Values estimated by a neural network for materials that may not exist (not simulated directly):

Ni<sub>5</sub>AuS<sub>8</sub>(100) (space group F-43m) / ML-r2SCAN meta-GGA / surface formation energy: 0.54 J m⁻²
ML ZrSe<sub>3</sub> in contact with TiC(100) / ML-r2SCAN+rVV10 / work of separation without relaxation: 0.64 J m⁻²
amorphous Mg51Al34Si15 oxide / ML-r2SCAN meta-GGA (remark: a learned potential made the glass) / predicted bandgap energy with band tails included: 3.85 eV
ML MoSSe (Se side down) in contact with TiN(110) / ML-r2SCAN+rVV10 / work of separation without relaxation: 1.11 J m⁻²
monolayer PtTe2 on 1T-TaS2 / ML-r2SCAN+rVV10 / work of separation without relaxation: 0.32 J m⁻²
SmCr<sub>3</sub>O<sub>5</sub>(130) (space group Cmcm) / ML-r2SCAN meta-GGA / work function Φ: 2.80 eV
Ru(0001)–sinoite-structured Si<sub>2</sub>N<sub>2</sub>O(010) interface / ML-r2SCAN+rVV10 (remark: this method failed a lab check) / interfacial cleavage energy: 2.50 J m⁻²
Ba<sub>2</sub>ScIrO<sub>3</sub>(201) (space group P4/nmm) / ML-r2SCAN+rVV10 / work function Φ: 2.16 eV
Cu2ZnSiO5 (space group C2/m) / ML-r2SCAN+U (remark: without LO-TO splitting) / ω<sub>max</sub>(Γ): 979 cm⁻¹
Mn<sub>5</sub>Zn<sub>2</sub>Ag<sub>4</sub>O<sub>12</sub> (space group P-3m1) / ML-r2SCAN+U / shear modulus of elasticity: 40.3 GPa
SrBiPbClO4 (space group P-1) / ML-r2SCAN+rVV10, quasi-harmonic to first order / mean linear thermal expansion coefficient at 300 K from r2SCAN: 12.9 ppm/K
amorphous Ta21S50Se29 / ML-r2SCAN+rVV10 (remark: a learned potential made the glass) / per-atom formation energy: -0.62 eV atom⁻¹
KNaZnBr4 (space group P21/m) / ML-r2SCAN+rVV10 / predicted VBM–CBM gap: 4.23 eV
film of B<sub>6</sub>P(0001) (R-3m) on AlAs(111)A (F-43m) / ML-r2SCAN+rVV10 (remark: this method failed a lab check) / work of separation (WoS): 2.52 J m⁻²
monolayer MoSSe (Se side down) on RhTe2 / ML-r2SCAN+rVV10 with HSE06 band edges (remark: this method failed a lab check) / n-type Schottky barrier height: 1.19 eV
Cu<sub>3</sub>VSe<sub>4</sub>(110) (P-43m)/Sb<sub>2</sub>TeSe<sub>2</sub>(0001) (R3m) junction / ML-r2SCAN+rVV10 with HSE06 band edges / VBO (Cu<sub>3</sub>VSe<sub>4</sub> − Sb<sub>2</sub>TeSe<sub>2</sub>): 0.34 eV
ML Bi<sub>2</sub>Te<sub>3</sub> in contact with Ti(11-20) / ML-r2SCAN+rVV10 with HSE06 band edges (remark: this method failed a lab check) / n-type Schottky barrier height: -0.58 eV
Sr(OH)Br (space group Pnma), (011) surface / ML-r2SCAN meta-GGA / ionization potential (IP): 6.47 eV
CrRu3Ag2 (space group Ima2) / ML-r2SCAN meta-GGA / bulk modulus: 166 GPa
β-Al0.25In0.25Ga1.5O3/β-Al1.5Ga0.5O3 on β-In0.25Ga1.75O3(−201) / an ML model of a dielectric-dependent hybrid+SOC (remark: this method failed a lab check) / VBO (β-Al<sub>0.25</sub>In<sub>0.25</sub>Ga<sub>1.5</sub>O<sub>3</sub> − β-Al<sub>1.5</sub>Ga<sub>0.5</sub>O<sub>3</sub>): 0.41 eV
Ti5Rh5Se4S4 (space group Fd-3m) / ML-r2SCAN meta-GGA / ρ(300 K): 226 micro-ohm cm
OSSc2Se (space group P-1, #2) / ML-HSE06+D3 / high-frequency dielectric constant ε<sub>∞</sub>: 6.32
ML ZrNCl in contact with ZrC(100) / ML-r2SCAN+rVV10 / work of separation without relaxation: 0.52 J m⁻²
La<sub>3</sub>PTe<sub>2</sub> (space group P-3m1) / ML-HSE06 hybrid DFT / predicted VBM–CBM gap: 0.00 eV